Machine-learning estimates, not calculations

Sc on the Zr sublattice and the B-on-Zr substitution on neighbouring sites in monoclinic ZrO2 (space group P21/c) was studied in ML-estimated HSE06 (remark: shallow levels aren't counted), where its transition level below conduction band (0/-2) equals 3.87 eV.

The N interstitial and the Zr_C substitutional defect side by side in 4H-SiC (space group P63mc) was studied in surrogate HSE06, where its binding energy for E_F pinned at mid-gap equals 1.27 eV.

Mobile interstitial Pt carrying total charge +2 in CaF2 (fluorite-type) was studied in ML-estimated r2SCAN, where its hopping barrier for long-range diffusion equals 2.1 eV.

Within ML-estimated HSE06, interstitial nitrogen diffusion in HfSiO4 (space group I41/amd) (zircon-type, charge +1) is found to have an energy barrier for diffusion (excluding formation) of 2.05 eV.

Within ML-HSE06, Y on Hf's site next to interstitial Li in monoclinic HfO2 is found to have a binding energy (positive if they attract) (between neutral defects) of 5.28 eV.

Within estimated HSE06, the 1NN complex of a single Be atom replacing Ga with a single Ni interstitial in β-Ga2O3 (remark: shallow levels aren't counted) is found to have a position of the 0/-1 level above the VBM of 3.83 eV.

Within ML-HSE06, Ag on Si's site next to O on Si's site in diamond cubic Si (space group Fd-3m) (remark: shallow levels aren't counted) is found to have a transition level above valence band (+1/0) of 0.34 eV.

Diffusing Mo interstitials carrying total charge +1 in Al2O3 (space group R-3c) (corundum) was studied in estimated r2SCAN, where its activation energy for migration equals 2.92 eV.

Within ML-r2SCAN, vacancy-assisted S on F sites (with V_F) with charge 0 in YF3 (orthorhombic) is found to have an activation energy for migration of 1.15 eV.

The nearest-neighbour pair of Sn at a site normally held by Si and the Sr_Si substitutional defect in sinoite (Si2N2O) was studied in ML-HSE06, where its complex binding energy with E_F at mid-gap equals 0.14 eV.

The Zn-on-Si substitution as a nearest neighbour of substitutional N on the O site in ZrSiO4 (space group I41/amd) was studied in ML-estimated HSE06, where its defect-pair binding energy for N_O(+1) + Zn_Si(0) → N_O–Zn_Si(+1) equals 3.13 eV.

Within estimated HSE06, a nearest-neighbor pair of La replacing an In atom and C at an In site in bixbyite In2O3 (space group Ia-3) is found to have a defect-pair binding energy for C_In(+1) + La_In(0) → C_In–La_In(+1) of 0.72 eV.

Within ML-estimated HSE06, a nearest-neighbor pair of Te substituting for N and Re in place of one Si atom in β-Si3N4 (remark: shallow levels aren't counted) is found to have a ε(-1/-2) − E_V of 4.78 eV.

Within ML-predicted HSE06, diffusing Cu interstitials with charge +1 in HfZrO4 (ordered ferroelectric) is found to have a migration barrier of 1.24 eV.

Within surrogate HSE06, Mg substituting for Ce adjacent to interstitial Fe in ceria (CeO2) (space group Fm-3m) (remark: shallow levels aren't counted) is found to have a -1/-2 level relative to the VBM of 3.39 eV.

Within surrogate HSE06, the I interstitial in charge state +1 in germanium is found to have a long-range migration barrier of 1.72 eV.

Within surrogate HSE06, the nearest-neighbour configuration of interstitial Ge and one La atom in place of a host Ge atom in rutile GeO2 is found to have a binding energy of the neutral pair of 4.1 eV.

The Y_Zn substitutional defect with Ge at a site normally held by Zn as its nearest neighbour in zinc-blende ZnS was studied in estimated HSE06 (remark: shallow levels aren't counted), where its +1/-1 charge-state transition energy above the VBM equals 3.15 eV.

Within ML-estimated HSE06, a complex of N in place of one O atom and Sr replacing a Zn atom in wurtzite ZnO (space group P63mc) is found to have a binding energy when E_F lies at the conduction band's bottom of -0.3 eV.

Within ML-estimated HSE06, W on Y's site next to a vacancy of Y in bixbyite Y2O3 is found to have a neutral binding energy of 7.36 eV.

Within ML-DFT-HSE06, vanadium migration by the interstitial mechanism in GaSb (space group F-43m) (zinc-blende, charge +2) is found to have a migration barrier of 1.26 eV.

Within surrogate HSE06, Ba on the Mg sublattice next to the Ni_Mg substitutional defect in rock-salt MgO (remark: shallow levels aren't counted) is found to have an energy of the +1/0 transition above the valence band top of 1.43 eV.

Within estimated r2SCAN, the +2 state of interstitially diffusing Ti in rutile SnO2 is found to have an energy barrier for diffusion (excluding formation) of 1.16 eV.

The Cu_B-V_B pair in bulk hexagonal BN was studied in ML-estimated HSE06, where its energy lowering upon pairing, Cu_B(-1) + v_B(0) → Cu_B–v_B(-1) equals 2.91 eV.

Within estimated HSE06, Be(Ti) diffusing via V(Ti) with charge -6 in TiO2 (space group P42/mnm) (rutile) is found to have an activation energy for migration of 1.44 eV.

Within surrogate HSE06, the Ga_O-Y_La pair in hexagonal La2O3 is found to have a binding energy (positive if they attract) (Ga_O(0) + Y_La(0) → Ga_O–Y_La(0)) of 0.55 eV.

An interstitial Cl atom next to the C-on-Al substitution in wurtzite AlN was studied in ML-HSE06, where its energy released by the reaction C_Al(+1) + Cl_i(-1) → C_Al–Cl_i(0) equals 2.93 eV.

Within estimated HSE06, the nearest-neighbour pair of Si substituting for Zn and the Mn interstitial in zinc-blende ZnSe (space group F-43m) is found to have a pair binding energy at total charge 0 of 0.98 eV.

The Al interstitial in charge state +1 in SrTiO3 (tetragonal) was studied in estimated r2SCAN, where its rate-limiting migration barrier equals 1.17 eV.

Within surrogate r2SCAN, C_Te–V_Te pair carrying total charge +2 in zinc-blende ZnTe is found to have a rate-limiting migration barrier of 1.57 eV.

The interstitial B atom, q = +1 in WSe2 (bulk 2H) was studied in ML-predicted r2SCAN, where its energy barrier for diffusion (excluding formation) equals 1.13 eV.

Within ML-estimated HSE06, a F_i interstitial beside a Ti_C substitution in C (space group Fd-3m) (remark: shallow levels aren't counted) is found to have a transition level above valence band (+1/0) of 0 eV.